Approximate values: calculated results with some random noise added.

In approximate HSE, the (-1/-2) charge transition level below the CBM associated with the titanium–silicon complex (Ti_Hf–Si_Hf) in zircon-type HfSiO₄ is about 1.94 eV.
The approximate HSE data give the (-2/-4) charge transition level below the CBM for the nitrogen–fluorine complex (Nᵢ–F_O) in monoclinic HfO₂ (remark: F_O–N_i(-2) can rearrange into a lower defect; F_O–N_i can rearrange into a lower defect; at or just beyond a band edge in HSE06) as -0.17 eV.
When the carbon–barium complex (C_O–Ba_Hf) in monoclinic HfO₂ (remark: Ba_Hf–C_O(-2) has rearranged away from the named sites; the host may rearrange around Ba_Hf–C_O(-2)) is treated with approximate HSE, the (+2/-2) charge transition level below the CBM is about 2.25 eV.
Next is F on O's site next to N on O's site in rhombohedral LaAlO3 (R-3c), where approximate HSE puts the (+1/0) charge transition level below the CBM at about 3.30 eV.
The approximate HSE (0/-1) charge transition level below the CBM for the lithium–scandium complex (Liᵢ–Sc_Hf) in baddeleyite-type HfO₂ (remark: some electrons of Sc_Hf–Li_i(-1) may be the host's own) is about -0.38 eV.
This section concerns the selenium–oxygen complex (Se_P–O_P) in InP (remark: the host may rearrange around O_P–Se_P(0)), whose (+2/0) charge transition level below the CBM in approximate HSE is 0.2 eV.
The approximate HSE number for the (+2/+1) charge transition level below the CBM of the vacancy–magnesium complex (V_N–Mg_Al) in AlN is about 4.43 eV.
Entry for the nitrogen–nitrogen complex (N_O–N_O) in monoclinic ZrO₂ (P2₁/c) (remark: N_O–N_O(+6) may not be converged): approximate HSE (+6/+4) charge transition level below the CBM = about 4.29 eV.
If you need the (+1/0) charge transition level below the CBM for Y on Hf's site next to Y on Hf's site in HfZrO4 (Pc, an ordered alloy) (remark: the host may rearrange around Y_Hf–Y_Hf(+1)), approximate HSE gives about 5.18 eV.
Within the approximate HSE approximation, the (+1/-1) charge transition level below the CBM for the tantalum–silicon complex (Ta_Hf–Si_Hf) in HfZrO₄ (Pc, ordered arrangement of the alloy atoms) takes the value 0.43 eV.
Property: (0/-1) charge transition level below the CBM; system: the carbon–carbon complex (C_Si–C_Si) in alpha-quartz SiO₂ (P3₂21) (remark: C_Si–C_Si(0) may not be converged; the host may rearrange around C_Si–C_Si(-1)); approximate HSE value: about 1.43 eV.
We consider the copper–gallium complex (Cuᵢ–Ga_Al) in alpha-Al₂O₃, for which the approximate HSE (+3/+2) charge transition level below the CBM is 7.04 eV.
[approximate HSE] The (0/-1) charge transition level below the CBM for Sc on Hf's site next to a vacancy of O in HfZrO4 (Pc, an ordered alloy) is about 1.08 eV.
